Q: What does ML-HSE06 give for Li4La2O5 (No. 15)?
A: The estimated bandgap energy is 5.06 eV.

Task: estimate the ML-HSE06 result for PbRhSbO6 (No. 10).
Answer: estimated bandgap energy 0.58 eV

Task: estimate the ML-HSE06 result for CsPrP4O12 (P21) (remark: 4f levels left out).
Answer: estimated bandgap energy 7.40 eV

Task: estimate the ML-HSE06 result for Ba2Mg2Zn2B3As4N3 (No. 150).
Answer: estimated bandgap energy 1.40 eV

Q: What does ML-HSE06 give for Cu2BeSiSe4 (P63/m)?
A: The estimated bandgap energy is 2.04 eV.

Task: estimate the ML-HSE06 result for K2Si2O5 (Pbcn).
Answer: estimated bandgap energy 6.17 eV

Task: estimate the ML-HSE06 result for MoSn15Ge16Si31As (No. 1).
Answer: estimated bandgap energy 0.53 eV

Q: What does ML-HSE06 give for CaZnSbH (No. 156)?
A: The estimated bandgap energy is 1.52 eV.

Q: What does ML-HSE06 give for Ge4Se5 (I4/m)?
A: The estimated bandgap energy is 0.00 eV.

Task: estimate the ML-HSE06 result for Na4Li4CrMo3O16 (No. 215).
Answer: estimated bandgap energy 4.70 eV

Task: estimate the ML-HSE06 result for Cu2MnI6 (No. 148).
Answer: estimated bandgap energy 0.00 eV

Q: What does ML-HSE06 give for Sc2Ge2O7 (No. 15)?
A: The estimated bandgap energy is 6.20 eV.

Task: estimate the ML-HSE06 result for Ca33Mn4SnO38 (No. 146).
Answer: estimated bandgap energy 3.49 eV

Task: estimate the ML-HSEsol result for pyrochlore Cd2Sb2O7.
Answer: estimated bandgap energy 2.27 eV

Task: estimate the ML-HSE06 result for Ag3ThF7 (No. 8).
Answer: estimated bandgap energy 3.41 eV

Task: estimate the ML-HSE06 result for Li2Cu2TeO6 (No. 12).
Answer: estimated bandgap energy 3.86 eV

Q: What does ML-HSE06 give for FeCu3H8S4 (No. 57)?
A: The estimated bandgap energy is 1.70 eV.

Task: estimate the ML-HSE06 result for FrCa2Ta3O10 (No. 123).
Answer: estimated bandgap energy 3.60 eV

Task: estimate the ML-HSE06 result for Sc4Ti8N3 (No. 156).
Answer: estimated bandgap energy 0.00 eV

Q: What does ML-HSE06 give for Na2Nd4Cr2AgO14 (No. 14) (remark: 4f levels left out)?
A: The estimated bandgap energy is 1.77 eV.

Q: What does ML-HSE06 give for CaCoGe (No. 129)?
A: The estimated bandgap energy is 0.00 eV.

Task: estimate the ML-HSE06 result for VRe2B6 (No. 141).
Answer: estimated bandgap energy 0.00 eV

Task: estimate the ML-HSE06 result for Ga7As5Se3 (No. 26).
Answer: estimated bandgap energy 1.38 eV

Task: estimate the ML-HSE06 result for K4Dy3BiO8 (No. 194) (remark: 4f levels left out).
Answer: estimated bandgap energy 3.94 eV